These calculated values have been blurred a little, so none is exact

## fluorite CaF2, La_Ca substitution paired with a F atom at an interstitial site
approximate HSE06 results
remark: the host may rearrange around La_Ca–F_i(-1); the host may rearrange around La_Ca–F_i(-2)
thermodynamic -1/-2 level above the valence band: 9.53 eV

## 2H-WSe2 (P63/mmc), Cl atom occupying a Se site
approximate HSE06 results
remark: at or just beyond a band edge in HSE06
0/-1 ionization level above the VBM: 1.78 eV

## monoclinic ZrO2, N_O-Ta_Zr complex
approximate HSE06 results
remark: N_O–Ta_Zr(+6) may not be converged
binding energy of the +6 complex: -0.68 eV

## SiC (P63mc), interstitial Mn diffusion, 4H, charge +2, unpaired electrons: 5
approximate HSE06 results
energy barrier for diffusion (excluding formation) (within the (0 0 1) plane): 2.51 eV

## m-HfO2, La at a site normally held by Hf in the first coordination shell of the Ta_Hf substitutional defect
approximate HSE06 results
binding energy (positive if they attract) (between neutral defects): 4.27 eV

## β-Ga2O3, Be_Ga-Mg_Ga pair
approximate HSE06 results
reaction energy gain for Be_Ga(-1) + Mg_Ga(-1) → Be_Ga–Mg_Ga(-2): 0.02 eV

## GeO2 (P42/mnm), S migration by the vacancy mechanism, rutile, on O's site, paired with a vacancy of O, charge 0
approximate r2SCAN results
migration barrier (in all three dimensions): 3.69 eV

## cubic BN, nearest-neighbor pair of a C_B substitution and a carbon atom occupying a boron site
approximate HSE06 results
fixed-charge binding energy for C_B(-1) + C_B(+1) → C_B–C_B(0): 1.16 eV